- tetragonal Ca$_{4}$Sb$_{2}$O(001)/orthorhombic ThS$_{2}$(100): ML-r2SCAN+rVV10 (remark: this method failed a lab check) work of separation 0.60 J/m²
- Ni(111)/Ti$_{2}$N(101): ML-r2SCAN+rVV10 (remark: this method failed a lab check) work of separation 3.63 J/m²
- Ag3 S4 Ta1 (P$\bar{4}$3m): ML-HSE06 hybrid DFT electronic permittivity 4.28
- C$_{11}$H$_{10}$N$_{4}$O$_{3}$S$_{2}$ (P$\bar{1}$): ML-r2SCAN+rVV10 predicted band gap 2.31 eV